Q: What does ML-r²SCAN give for the a-ZrO2–MnTi interface, interfacial oxygen 2 nm⁻² (remark: a learned potential made the glass; this method failed a lab check)?
A: The EWF is 3.72 eV.

Task: estimate the ML-r²SCAN result for the a-HfSiO4–crystalline TaC interface, interfacial oxygen 7 nm⁻² (remark: a learned potential made the glass; this method failed a lab check).
Answer: EWF 4.39 eV

Q: What does ML-r²SCAN give for the a-SiO2–MgNi interface (remark: a learned potential made the glass; this method failed a lab check)?
A: The EWF is 3.37 eV.

Task: estimate the ML-r²SCAN result for the a-Al2O3–crystalline TiNiN2 interface (remark: a learned potential made the glass; this method failed a lab check).
Answer: EWF 4.04 eV

Task: estimate the ML-r²SCAN result for the a-Al2O3–crystalline Ta3Pb interface (remark: a learned potential made the glass; this method failed a lab check).
Answer: EWF 4.00 eV

Q: What does ML-r²SCAN give for the a-Al2O3–RhRe interface (remark: a learned potential made the glass; this method failed a lab check)?
A: The EWF is 4.61 eV.

Task: estimate the ML-r²SCAN result for Ni3Hf on amorphous HfSiO4 (remark: a learned potential made the glass; this method failed a lab check).
Answer: EWF 4.24 eV

Q: What does ML-r²SCAN give for the a-ZrO2–crystalline ZrTa interface (remark: a learned potential made the glass; this method failed a lab check)?
A: The EWF is 3.66 eV.

Task: estimate the ML-r²SCAN result for the a-Al2O3–largely disordered Au3Al interface (remark: a learned potential made the glass; this method failed a lab check).
Answer: EWF 4.46 eV

Q: What does ML-r²SCAN give for the a-HfSiO4–Y3Al interface (remark: a learned potential made the glass; this method failed a lab check)?
A: The EWF is 3.69 eV.

Task: estimate the ML-r²SCAN result for the a-ZrO2–Bi3Ba interface (remark: a learned potential made the glass; this method failed a lab check).
Answer: EWF 3.70 eV

Q: What does ML-r²SCAN give for the a-Al2O3–Fe3Ca interface (remark: a learned potential made the glass; this method failed a lab check)?
A: The EWF is 3.34 eV.

Q: What does ML-r²SCAN give for the a-ZrO2–W3Ti interface (remark: a learned potential made the glass; this method failed a lab check)?
A: The EWF is 3.91 eV.

Q: What does ML-r²SCAN give for the a-Al2O3–crystalline Nb3MoC4 interface, interfacial oxygen 7 nm⁻² (remark: a learned potential made the glass; this method failed a lab check)?
A: The EWF is 4.77 eV.

Task: estimate the ML-r²SCAN result for largely disordered Cd on amorphous HfO2 with 4.5 O/nm² between them (remark: a learned potential made the glass; this method failed a lab check).
Answer: EWF 4.91 eV

Task: estimate the ML-r²SCAN result for the a-Al2O3–ReZr interface, interfacial oxygen 2 nm⁻² (remark: a learned potential made the glass; this method failed a lab check).
Answer: EWF 3.66 eV

Q: What does ML-r²SCAN give for the a-HfSiO4–NiHf interface (remark: a learned potential made the glass; this method failed a lab check)?
A: The EWF is 3.99 eV.

Q: What does ML-r²SCAN give for the a-ZrO2–CuTl interface (remark: a learned potential made the glass; this method failed a lab check)?
A: The EWF is 3.98 eV.

Q: What does ML-r²SCAN give for Ta3Zr on amorphous Al2O3 with 7 O/nm² between them (remark: a learned potential made the glass; this method failed a lab check)?
A: The EWF is 3.78 eV.

Q: What does ML-r²SCAN give for crystalline TiVN2 on amorphous HfSiO4 (remark: a learned potential made the glass; this method failed a lab check)?
A: The EWF is 4.11 eV.

Task: estimate the ML-r²SCAN result for the a-ZrO2–crystalline Pt3HfN4 interface, interfacial oxygen 4.5 nm⁻² (remark: a learned potential made the glass; this method failed a lab check).
Answer: EWF 4.84 eV

Task: estimate the ML-r²SCAN result for the a-HfSiO4–Ir3La interface (remark: a learned potential made the glass; this method failed a lab check).
Answer: EWF 3.93 eV

Q: What does ML-r²SCAN give for AuTi on amorphous Al2O3 (remark: a learned potential made the glass; this method failed a lab check)?
A: The EWF is 4.03 eV.

Task: estimate the ML-r²SCAN result for largely disordered IrY on amorphous ZrO2 (remark: a learned potential made the glass; this method failed a lab check).
Answer: EWF 3.55 eV